Approximate values from a learned model for materials that may not exist (not calculations).

Calculations on a (210)-oriented Nb8CrPr7O32 surface (C2) (from the bulk band edges) with ML-DFT (r2SCAN) (remark: 4f levels left out) yield an IP of 6.21 eV. With ML-DFT (r2SCAN), we obtain for Pt as a dilute alloying solute in Cu a ΔH_sol (elemental solute reference) of -0.59 eV.